ML estimates for known or invented materials

* V2FeNb [#139]: ML-r2SCAN density 7.44 g/cm³
* Y3Ni2Sn4 [#12]: ML-r2SCAN density 6.97 g/cm³